Surrogate-model predictions

[ML-estimated HSE06] 4H-carborundum, fluorine on the carbon site neighboring barium on the carbon site: pairing energy for neutral defects (positive if bound) = 3.76 eV